Estimated by a model fitted to DFT

Calculations on Fm-3m YB12(110) on F-43m CuI(110) with estimated r2SCAN+rVV10 (remark: this method failed a lab check: work of separation) yield a work of separation of 1.3 J/m². Calculations on fcc Rh(100) on an orthorhombic TcP3(100) substrate with estimated r2SCAN+rVV10 (remark: this method failed a lab check: work of separation) yield a work of separation of 4.25 J/m². With estimated r2SCAN+rVV10, we obtain for P63/mmc CuS(0001) on P63mc ZnS(10-10) (remark: this method failed a lab check: work of separation) a work of separation of 1.07 J/m². With estimated r2SCAN+rVV10, we obtain for bcc Nb(110) on a rhombohedral LaCuO3(01-12) substrate a work of separation of 7.48 J/m². With estimated r2SCAN+rVV10, we obtain for tetragonal Ta2Si(211) on a fcc Pd(100) substrate a work of separation of 4.86 J/m². With estimated r2SCAN+rVV10, we obtain for Ag(001) on NbN(001) (remark: this method has passed no lab check, and failed one on pairs that react) a work of separation of 1.54 J/m². Calculations on trigonal Ti3O(10-11) on a bcc Nb(110) substrate with estimated r2SCAN+rVV10 yield a work of separation of 3.82 J/m². With estimated r2SCAN+rVV10, we obtain for hexagonal Pd2Ge(11-21) on a Cu3Au-type PaIr3(111) substrate a work of separation of 3.48 J/m². Calculations on tetragonal YB4(001) on a cubic Sc4C3(100) substrate with estimated r2SCAN+rVV10 (remark: this method failed a lab check: work of separation) yield a work of separation of 4.25 J/m². With estimated r2SCAN+rVV10, we obtain for Fm-3m Cu(111) on P63/mmc Li3P(0001) (remark: this method failed a lab check: work of separation) a work of separation of 1.18 J/m². Calculations on I4/mcm Mo2B(211) on P63/mmc Mo2GaC(10-12) with estimated r2SCAN+rVV10 yield a work of separation of 3.92 J/m². With estimated r2SCAN+rVV10, we obtain for orthorhombic Ag3PS4(010) on a hexagonal SrAgP(0001) substrate a work of separation of 0.9 J/m². Calculations on orthorhombic Fe3Al2Si4(021) on a bcc Cr(110) substrate with estimated r2SCAN+rVV10 yield a work of separation of 4.02 J/m². With estimated r2SCAN+rVV10, we obtain for hexagonal Re(0001) on a tetragonal Sr3SiO5(110) substrate (remark: this method failed a lab check: work of separation) a work of separation of 1.25 J/m². With estimated r2SCAN+rVV10, we obtain for MAX-phase Ti2AlN(0001) on a CsCl-type PrCd(110) substrate a work of separation of 2.79 J/m². With estimated r2SCAN+rVV10, we obtain for cubic LaMg(100) on a cubic Co2MnSi(211) substrate a work of separation of 3.05 J/m². With estimated r2SCAN+rVV10, we obtain for cubic AlP(110) on a monoclinic BiO2(100) substrate a work of separation of 1.76 J/m². Calculations on Pnma Cr3C2(001) on 4H SiC(10-10) with estimated r2SCAN+rVV10 (remark: this method failed a lab check: work of separation) yield a work of separation of 3.64 J/m². With estimated r2SCAN+rVV10, we obtain for cubic Co2MnSi(110) on an orthorhombic Pd3B(001) substrate a work of separation of 3.69 J/m². With estimated r2SCAN+rVV10, we obtain for P21/m ZrTe3(001) on Pm-3m ThRh3(111) a work of separation of 1.79 J/m². Calculations on cubic ZrRh3(100) on a tetragonal NbAs(001) substrate with estimated r2SCAN+rVV10 yield a work of separation of 5.03 J/m². With estimated r2SCAN+rVV10, we obtain for orthorhombic Cs2Se3(110) on a rhombohedral KNdS2(0001) substrate a work of separation of 0.42 J/m². Calculations on monoclinic Hf2Te(001) on an orthorhombic InSbS3(001) substrate with estimated r2SCAN+rVV10 (remark: this method failed a lab check: work of separation) yield a work of separation of 0.68 J/m². Calculations on Fd-3m PrPt2(100) on P-4m2 Ga2AsP(001) [zincblende (100)] with estimated r2SCAN+rVV10 (remark: this method failed a lab check: work of separation) yield a work of separation of 2.79 J/m². Calculations on orthorhombic Pd2B(110) on a rhombohedral LiPb(11-20) substrate with estimated r2SCAN+rVV10 yield a work of separation of 1.84 J/m². Calculations on orthorhombic Nb5B6(010) on a tetragonal SrO2(001) substrate with estimated r2SCAN+rVV10 (remark: this method failed a lab check: work of separation) yield a work of separation of 5.38 J/m². With estimated r2SCAN+rVV10, we obtain for NaTl-type LiGa(111) on a hexagonal ZrNi3(10-10) substrate a work of separation of 2.3 J/m². Calculations on perovskite LaLuO3(100) on a cubic PbS(110) substrate with estimated r2SCAN+rVV10 yield a work of separation of 1.03 J/m². With estimated r2SCAN+rVV10, we obtain for orthorhombic CoB(210) on a fcc Rh(100) substrate a work of separation of 4.63 J/m². With estimated r2SCAN+rVV10, we obtain for SiO2(110) (I-42d) on a rhombohedral BaSiF6(10-10) substrate a work of separation of 1.29 J/m². Calculations on I41/amd WB(001) on P3121 Te(10-10) with estimated r2SCAN+rVV10 (remark: this method failed a lab check: work of separation) yield a work of separation of 1.5 J/m². With estimated r2SCAN+rVV10, we obtain for Pnma PrScO3(100) on P-3m1 Rb2PtC2(10-10) a work of separation of 0.32 J/m².